Estimates, from a fitted model

# ML-estimated band gap [electron volts]; ML-estimated enthalpy of formation from the elements [eV atom⁻¹]; ML-estimated Debye characteristic temperature [K]; ML-estimated heat conductivity [W/(m K)]
Ca4NdAl3O10, 6.17, -3.46, 550, 1.92
InP₀.₉Sb₀.₁, 1.12, -0.32, 290, 14.0
Rb₂Hf₆O₁₃, 5.33, -3.59, 390, 2.84
HgCr₂Se₃.₈S₀.₂, 0.75, -0.61, 200, 1.53
BaLi2GeSe2S2, 3.00, -1.40, 260, 1.58
Mn₀.₁₉₆Zn₀.₇₈₄Cu₁.₉₃Se₄Si₁.₀₃, 2.21, -0.52, 260, 1.72
Rb3GaAs2, 1.10, -0.57, 150, 0.96
HgGeN₂, 1.65, 0.15, 340, 8.9
Tm0.04Fe0.96Se2, 0.88, -0.41, 410, 4.07
Zn₀.₉₇Hg₀.₀₃S, 3.36, -1.02, 330, 7.9
InAs0.71P0.29, 0.62, -0.32, 260, 13.4
Ga2Mg4S13Zn6, 3.70, -1.22, 330, 3.33
Cs₀.₅K₀.₅Br, 6.90, -2.07, 140, 1.22
Ba₂ScAsS₅, 2.21, -1.77, 270, 0.90
Cs₄BiSbCl₁₁.₄Br₀.₆, 2.90, -1.61, 140, 0.313
InBiBr₆, 2.59, -0.85, 120, 0.425